{"compound": "In0.0625Al0.9375As0.5625Sb0.4375/GaAs0.3125Sb0.6875 heterostructure on a (001) GaSb substrate", "method": "ML-HSE06 + SOC", "remark": "this method failed a lab check", "VBO (In0.0625Al0.9375As0.5625Sb0.4375 − GaAs0.3125Sb0.6875) [eV]": -0.54}
{"compound": "triclinic GeS4Sb5SeTe2", "space_group": "P-1", "method": "ML-HSE06", "estimated energy band gap [eV]": 0.25}